At the ML-r²SCAN level, LuSiGa (F-43m) shows a net magnetization of 0.000 μ_B/atom.